Machine-learning estimates, not calculations

crystal	method	remark	work of separation [J m-2]
P63mc CdSe(11-20) on Cmce Ta3I7(001)	estimated r²SCAN+rVV10	-	0.2
rhombohedral LaAlO3(11-20) deposited on rhombohedral BiFeO3(11-20)	estimated r²SCAN+rVV10	-	3.7
hexagonal K3Bi(0001) deposited on cubic CoO(100)	estimated r²SCAN+rVV10	-	0.5
orthorhombic Pt2Ge3(001) deposited on orthorhombic NiGe(001)	estimated r²SCAN+rVV10	-	3.2
cubic YSe(100) deposited on zircon-type HfSiO4(110)	estimated r²SCAN+rVV10	this method failed a lab check: work of separation	0.8
tetragonal ZrSiSe(001) deposited on rutile-type RuO2(110)	estimated r²SCAN+rVV10	-	0.4
hexagonal Ru(0001) deposited on orthorhombic ZrTe5(010)	estimated r²SCAN+rVV10	-	1.4
interface between CoAl(110) and LaAlO3(11−20)	estimated r²SCAN+rVV10	this method failed a lab check: a work of adhesion's change between two substrates	1.3
hexagonal MoP(10-11) deposited on orthorhombic TiSi(110)	estimated r²SCAN+rVV10	-	3.1
MoSi2-type OsAl2(001) deposited on cubic RuTe2(110)	estimated r²SCAN+rVV10	-	2
orthorhombic Cr3C2(101) deposited on body-centered cubic W(110)	estimated r²SCAN+rVV10	-	5.6
orthorhombic FeAl3Si2(001) deposited on orthorhombic MoO3(100)	estimated r²SCAN+rVV10	this method failed a lab check: work of separation	2.7